* LaRhGe [P6_3/mmc]: ML-r2SCAN+rVV10 R(650 nm) 51.4 %